In0.125Al0.875N/In0.3125Al0.25Ga0.4375N heterojunction grown on Al0.1875Ga0.8125N(10−10) by ML-HSE06 with spin–orbit coupling (remark: this method failed a lab check) => valence band lineup (In0.125Al0.875N measured from In0.3125Al0.25Ga0.4375N) -0.62 eV
Hg0.3125Cd0.6875Se/In0.8125Al0.1875As0.5Sb0.5 heterojunction grown on GaSb(001) by ML-HSE06 with spin–orbit coupling (remark: this method failed a lab check) => valence band lineup (Hg0.3125Cd0.6875Se measured from In0.8125Al0.1875As0.5Sb0.5) -0.89 eV
In0.6875Ga0.3125As0.25P0.75/In0.25Al0.75As0.6875Sb0.3125 on In0.9375Ga0.0625As(001) by ML-HSE06 with spin–orbit coupling (remark: this method failed a lab check) => valence band lineup (In0.6875Ga0.3125As0.25P0.75 measured from In0.25Al0.75As0.6875Sb0.3125) -0.11 eV
InAs0.4375P0.5625/Al0.9375Ga0.0625As0.25Sb0.75 heterojunction grown on InP(001) by ML-HSE06 with spin–orbit coupling (remark: this method failed a lab check) => valence band lineup (InAs0.4375P0.5625 measured from Al0.9375Ga0.0625As0.25Sb0.75) -0.46 eV
In0.3125Ga0.6875P/In0.625Al0.375As heterojunction grown on GaAs(110) by ML-HSE06 with spin–orbit coupling (remark: this method failed a lab check) => valence band lineup (In0.3125Ga0.6875P measured from In0.625Al0.375As) -0.52 eV
Zn0.25Cd0.75Se/Cd0.3125Mg0.6875Se heterojunction grown on Al0.125Ga0.875P(001) by ML-HSE06 with spin–orbit coupling (remark: this method failed a lab check) => valence band lineup (Zn0.25Cd0.75Se measured from Cd0.3125Mg0.6875Se) 0.54 eV
In0.3125Al0.6875As0.625P0.375/Ge heterojunction grown on Si0.875Ge0.125(001) by ML-HSE06 with spin–orbit coupling (remark: this method failed a lab check) => valence band lineup (In0.3125Al0.6875As0.625P0.375 measured from Ge) -1.05 eV
InP0.625Sb0.375/InSb on InP(110) by ML-HSE06 with spin–orbit coupling (remark: this method failed a lab check) => valence band lineup (InP0.625Sb0.375 measured from InSb) -0.77 eV